# Surrogate-model predictions for known or invented materials (not calculations)

ML-r2SCAN run on Ho3Pd3O10F in P2_1/c, No. 14 (remark: 4f levels left out) finished: predicted band gap = 1.03 eV